{"compound": "Ge₃AlN₃", "space_group": "P6₃/mmc", "method": "ML-DFT-r2SCAN", "formation energy [eV/atom]": -0.25}
{"compound": "K₂Cd₃Te₄", "space_group": "C2/c", "system": "Teᵢ center", "method": "ML-r2SCAN+rVV10 with HSE06 band edges", "remark": "further charges may be stable", "(1+/0) donor level above the valence band [eV]": 0.28}
{"compound": "Rh₂SSn", "space_group": "Fm3̄m", "system": "S_Sn–Sn_S double antisite, charge: 0", "method": "ML-DFT-r2SCAN", "total energy change on exchanging the positions of two nearby atoms [eV]": 1.64}
{"compound": "Hg₂BeTe₃", "space_group": "Cc", "system": "As_Te center, at the chemical potential limit most favorable to the defect", "method": "ML-r2SCAN+rVV10 with HSE06 band edges", "remark": "further charges may be stable", "defect formation energy at mid-gap [eV]": 0.30}
{"compound": "MgBeTe₂", "space_group": "Pmn2₁", "method": "ML-r2SCAN+rVV10", "modulus of rigidity [GPa]": 22.0}
{"compound": "Fe₃Cr₃MnB₃", "space_group": "P6₃mc", "method": "ML-DFT-r2SCAN", "modulus of rigidity [GPa]": 140}
{"compound": "TlMnAlO₅", "space_group": "Pbam", "system": "(010) slab, from the bulk band edges", "method": "ML-DFT-HSE06", "valence band maximum below the vacuum level [eV]": 7.84}
{"compound": "ZrIr₃ on InGaP₂ (110)", "method": "ML-DFT-r2SCAN", "γ_int [J/m^2]": 0.26}
{"compound": "Pt₂Si on AlAs (110)", "method": "ML-DFT-r2SCAN", "γ_int [J/m^2]": 0.67}
{"compound": "melt-quenched amorphous Si₀.₅₂Y₀.₃N₀.₁₈ (density 2.342 g/cm³)", "method": "ML-r2SCAN+rVV10", "remark": "a learned potential made the glass", "modulus of elasticity [GPa]": 106}
{"compound": "a-Fe₀.₇₅B₀.₁₄Nb₀.₁₁", "method": "ML-DFT-r2SCAN", "remark": "a learned potential made the glass", "density ρ [g/cm³]": 7.63}
{"compound": "TaNi₂ on c-BN (001)", "method": "ML-DFT-r2SCAN", "γ_int [J/m^2]": 3.99}
{"compound": "MnRh4CuAl2", "space_group": "P4/mmm", "method": "ML-DFT-r2SCAN", "compression modulus [GPa]": 207}
{"compound": "Fr₂PbF₆", "space_group": "P3̄m1", "method": "ML-r2SCAN0", "static relative permittivity": 6.7}
{"compound": "NiPt₁₂In₃", "space_group": "P4/mmm", "method": "ML-DFT-r2SCAN", "intraband plasma frequency [eV]": 3.86}
{"compound": "Ag(111) on Sc2O3(110) (bixbyite structure)", "method": "ML-r2SCAN+rVV10 with HSE06 band edges", "electron injection barrier [eV]": 2.60}
{"compound": "AgCuIn2S4", "space_group": "I-42m", "system": "In migration by the vacancy mechanism, charge: 1, path: the easiest", "method": "ML-HSE06 on a learned potential's paths", "E_mig [eV]": 1.07}
{"compound": "CaSnO₃", "space_group": "I4/mcm", "system": "Hᵢ center, at the chemical potential limit most favorable to the defect", "method": "ML-r2SCAN with HSE06 band edges", "remark": "further charges may be stable", "defect formation energy at mid-gap [eV]": 0.12}
{"compound": "hexagonal MoS₂ (0001)/β-ZrMo₂O₈ (201̄) interface", "method": "ML-r2SCAN+rVV10", "remark": "this method failed a lab check", "interfacial work of separation [J/m^2]": 0.28}
{"compound": "film of Au (001) on rock salt-type ZrC (110)", "method": "ML-r2SCAN+rVV10", "remark": "this method failed a lab check", "interfacial work of separation [J/m^2]": 3.02}
{"compound": "ScGa on Si (111)", "method": "ML-DFT-r2SCAN", "γ_int [J/m^2]": 0.19}
{"compound": "Sr4RhTaO8", "space_group": "Cmmm", "system": "La on Sr's site", "method": "ML-DFT-HSE06", "remark": "further charges may be stable", "(0/1-) acceptor level above the valence band [eV]": 3.13}
{"compound": "GaY₂Sb₃", "space_group": "Cc", "system": "(101) slab", "method": "an ML model of the study of adsorption in HSE06 (starting from r2SCAN's structures)", "N adsorption energy (HSE06) [eV]": 0.27}
{"compound": "RbSr₂SnO₅", "space_group": "Immm", "system": "(010) slab", "method": "ML-DFT-r2SCAN", "valence band maximum below the vacuum level [eV]": 4.17}
{"compound": "TiHf2N", "space_group": "C2221", "system": "(041) surface", "method": "ML-DFT-r2SCAN", "E_surf [J/m^2]": 2.29}
{"compound": "IrO₂ (110)/WSSe monolayer (Se side down) contact", "method": "ML-r2SCAN+rVV10 with HSE06 band edges", "remark": "this method failed a lab check", "electron injection barrier [eV]": 1.92}
{"compound": "Be₉Ga₂IrOs₃", "space_group": "Pm", "method": "ML-evGW0", "estimated Eg [eV]": 0.94}
{"compound": "amorphous SiO2/HfO2 with an oxide layer of 50% Nd and 50% Sc, at 3.6×10¹⁴ cations/cm²", "method": "ML-DFT-r2SCAN", "remark": "a learned potential made the glass; this method failed a lab check; the HfO2 is largely crystalline", "shift in threshold voltage [V]": -0.381}
{"compound": "film of Cu₃Au (111) on rock salt-type NaF (001)", "method": "ML-r2SCAN+rVV10 with HSE06 band edges", "electron injection barrier [eV]": 4.28}
{"compound": "Cu₂NiSnSe₄", "space_group": "I4̄2m", "system": "(110) slab", "method": "ML-DFT-r2SCAN", "E_surf [J/m^2]": 0.43}
{"compound": "Ca₂LaBiO₆", "space_group": "R3̄", "system": "(101̄1) slab", "method": "ML-r2SCAN+rVV10", "E_surf [J/m^2]": 1.17}
{"compound": "In0.6875Ga0.3125As0.625P0.375/In0.5Ga0.5As0.9375Sb0.0625 on InAs(001)", "method": "ML-HSE06 + SOC", "remark": "this method failed a lab check", "electron barrier from the first layer into the second layer [eV]": -0.11}